Estimates for ideal, clean interfaces

Al3Sc(111) on NiSi2(111) (fluorite structure); estimated r²SCAN+rVV10 (remark: this method has passed no lab check, and failed one on pairs that react); work of separation 2.2 J/m²
TbPO4(110) [I41/amd] deposited on MgAl2C2(0001) [P-3m1]; estimated r²SCAN+rVV10; work of separation 1.3 J/m²